# Estimates from a network trained on simulations (not first-principles results)

With ML-DFT-r2SCAN, we obtain for the (0001) surface of Hf₆Zr₂Al₁₄Rh₇ (R3̄m) a surface energy of 1.95 J/m2. With ML-DFT-r2SCAN, we obtain for ZnGa₅Ge₂N₈ (P4̄2m) a bulk modulus of 187 GPa.